Estimates for ideal, clean interfaces

tetragonal K2HgO2 (001) covered by bcc Nb (110)
functional: surrogate r2SCAN+rVV10
remark: this method failed a lab check: work of separation
work of separation: 0.46 J/m²

cubic TiRu (100) covered by bcc Li (100)
functional: surrogate r2SCAN+rVV10
work of separation: 2.6 J/m²

P-3m1 BaMg2As2(0001) on Fd-3m Ge(111)
functional: surrogate r2SCAN+rVV10
work of separation: 1.11 J/m²

P4/mmm MnPt(110) on I-42d CuAlTe2(001)
functional: surrogate r2SCAN+rVV10
remark: this method failed a lab check: work of separation
work of separation: 1.79 J/m²

hexagonal MnTe (10-10) covered by fcc Au (111)
functional: surrogate r2SCAN+rVV10
remark: this method failed a lab check: work of separation
work of separation: 0.93 J/m²

orthorhombic GeSe (100) covered by wurtzite-derived Mg2PN3 (100)
functional: surrogate r2SCAN+rVV10
work of separation: 0.55 J/m²

I4/mmm Mn2Au(001) on P63/mmc Pt2Si3(10-10)
functional: surrogate r2SCAN+rVV10
work of separation: 3.07 J/m²

Pnma ZrPtGe(101) on Pnma Cr3C(011)
functional: surrogate r2SCAN+rVV10
work of separation: 3.96 J/m²